compound, symmetry, theory, result
Np2CI2, "P-3c1, no. 165", ML-r2SCAN+rVV10, estimated band-gap energy 0.00 eV
LiMg2InTe4, "Pmn2_1, no. 31", ML-DFT-r2SCAN, K0 31.7 GPa